Approximate values: calculated results with some random noise added.

Method: approximate HSE06 hybrid DFT; property: partition energy E_part (in In₀.₂₅Ga₀.₇₅N − in GaN); structure: Cl as an interstitial at the interface of In0.25Ga0.75N on GaN(0001) (2.85×10¹⁴ per cm²); value: about -0.78 eV.
Method: approximate r2SCAN with HSE06 band edges; property: barrier height ΦBp; structure: Bi on ZnS(110) (remark: this method failed a lab check: a barrier's change between two contacts on one III–V crystal; this method failed a lab check: a barrier's change between two nitrides or other such compounds on Si or Ge); value: 1.41 eV.
For As dissolved in Al at 400 K, approximate r2SCAN meta-GGA gives the E_seg,min as about -0.64 eV.
We report the approximate r2SCAN with HSE06 band edges barrier height ΦBp for GaN(0001) contacted by YIr₂ (remark: this method failed its lab check) as 1.3 eV.
Within approximate r2SCAN+rVV10 with HSE06 band edges, the barrier height ΦBn for P-6m2 WN(0001) on R-3c GaF3(0001) (remark: this method failed a lab check: a barrier's change between two metals on one substrate) comes to 1.25 eV.
Within the approximate r2SCAN+rVV10 with HSE06 band edges approximation, the electron barrier from the bottom layer into the top layer for monolayer MoSeTe stacked on monolayer SnS₂ (remark: unreliable, as it has next to no gap) takes the value about 1.6 eV.
Approximate HSE06 hybrid DFT migration barrier within the (0 0 1) plane for Zrᵢ diffusion in hexagonal BN (charge state +2, unpaired electrons: 2): about 1.08 eV.
In this work, the Gibbs free energy of grain boundary segregation for Sr in Ru at 400 K at the approximate r2SCAN meta-GGA level is about -0.9 eV.
Within approximate r2SCAN meta-GGA, the E_seg,min for Br dissolved in Au at 600 K comes to about -0.97 eV.
The approximate HSE06 hybrid DFT prediction for the metastable (5+/6+) charge transition level above the VBM of C on O's site in HfO2 (Pca21) (remark: the host may rearrange around C_O(+6); C_O(+6) may not be converged) is 3.35 eV.
When the F interstitial at the interface between Ge and the Si(111) substrate (impurity sheet density 1.95×10¹⁴ cm⁻²) (remark: another sort of site lies lower) is treated with approximate r2SCAN meta-GGA, the energy of the interstitial configuration in the interior of germanium, measured from the primary interface site is 0.0 eV.
With approximate HSE06 hybrid DFT, the binding energy (n-type limit, EF = Ec, positive means attraction) for a nitrogen–aluminum defect pair (N_O–Al_Hf) in baddeleyite-type HfO₂ is about -0.35 eV.
For the work of separation per unit area for LaSn₃(110) (Pm-3m) on a HoTl(110) (Pm-3m) substrate, the approximate r2SCAN+rVV10 value is about 1.3 J/m^2.
The approximate HSE06 hybrid DFT data give the migration barrier within the (0 0 1) plane for interstitial vanadium diffusion in tetragonal OSn (charge state +2, unpaired electrons: 3) as 1.2 eV.
Question: For a Σ3(112) grain boundary in Cu with S in hole 1 and O for its tight atom, what is the E_seg per defect in approximate r2SCAN (VASP, on a learned potential's structure, cutoff ev: 450, mesh ang: 32)? Answer: -0.75 eV.
Based on approximate r2SCAN+rVV10 with HSE06 band edges, the electron barrier from the bottom layer into the top layer for Mo0.75W0.25S2 on WTeS is estimated at -0.08 eV.
